ML-r²SCAN+rVV10 with HSE06 band edges gives monolayer SnSe2 on Cu(110) (remark: this method failed a lab check) an electron barrier height of 0.22 eV.